A fitted model's guesses for materials that may not exist

ML-DFT-HSE06 run on Li₄BeZnSn₂Se₈ (P1̄), vacant Li site (remark: further charges may be stable) finished: acceptor level (-/0) above Ev = 0.56 eV
ML-r2SCAN with HSE06 band edges run on Sc₂AlGa₅BiAsO₁₅ (P2₁), Ti dopant on an Al site (remark: further charges may be stable) finished: acceptor level (-/0) above Ev = 3.93 eV
ML-DFT-HSE06 run on Li₂Ga₂Te₃Se (C2), vacant Se site (remark: further charges may be stable) finished: acceptor level (-/0) above Ev = 1.93 eV
ML-r2SCAN with HSE06 band edges run on AgInHgGeS₄ (I4̄), vacant S site (remark: further charges may be stable) finished: acceptor level (-/0) above Ev = 1.18 eV
ML-r2SCAN with HSE06 band edges run on Nd₂CuTiO₆ (P1̄), H interstitial (remark: further charges may be stable; 4f levels left out) finished: acceptor level (-/0) above Ev = 3.02 eV
ML-DD-RSH-CAM run on Ca₅TeS₄ (I4/mmm), Cl dopant on a S site (remark: further charges may be stable) finished: acceptor level (-/0) above Ev = 3.41 eV
ML-r2SCAN with HSE06 band edges run on Zn₃BeSi₂O₈ (R3), Be self-interstitial (remark: further charges may be stable) finished: acceptor level (-/0) above Ev = 5.12 eV
ML-r2SCAN+rVV10 with HSE06 band edges run on magnesium germanium arsenide (I4̄2d), vacant As site (remark: further charges may be stable) finished: acceptor level (-/0) above Ev = 0.60 eV